Q: What does ML-r²SCAN give for tetragonal tantalum thallium iron oxide (Ta2TlFeO8) in I4_1md?
A: The formation energy from the elements is -2.30 eV/atom.

Task: estimate the ML-HSE06 + spin-orbit coupling result for the interface of ZnSe0.6875Te0.3125 with Si0.46875Ge0.5Sn0.03125 on a (110) Ge substrate (remark: this method failed a lab check).
Answer: valence-band offset (first layer minus the second layer) -0.71 eV

Task: estimate the ML-r2SCAN+rVV10 result for a-Mg22.3Ge21.4O38.2N18 (remark: a learned potential made the glass).
Answer: density ρ 4.00 g/cm3

Task: estimate the ML-r2SCAN+rVV10 result for Rb2HgO2(001) grown on SrMoO4(101) (remark: this method failed a lab check).
Answer: work of separation W_sep 0.68 J m⁻²

Q: What does ML-r²SCAN give for monoclinic intermetallic Ba2PtGa in P2_1/m?
A: The estimated bandgap energy is 0.00 eV.

Q: What does ML-r2SCAN with HSE06 band edges give for a native O interstitial (O_i) in trigonal Sc2HPO in P3m1 (growth conditions most conducive to defect formation) (remark: further charges may be stable)?
A: The formation energy for E_F in the middle of the band gap is 2.34 eV.

Q: What does ML-r²SCAN give for monoclinic AuSbS2 in P2_1/c?
A: The electronic contribution to the dielectric constant from r2SCAN is 9.4.

Task: estimate the ML-r²SCAN result for amorphous aluminum titanium indium oxide (Al0.39Ti0.36In0.25O1.68) (remark: a learned potential made the glass).
Answer: total dielectric constant (electronic + ionic) 16.4